Surrogate-model predictions

| Compound | Method | Remark | Work of separation W_sep [J m-2] |
|---|---|---|---|
| bcc Cs(111)/orthorhombic TiGe₂(001) | surrogate r2SCAN+rVV10 | - | 0.88 |
| orthorhombic Pd₂B(010)/orthorhombic SrCaSi(101) | surrogate r2SCAN+rVV10 | this method failed a lab check: work of separation | 2.39 |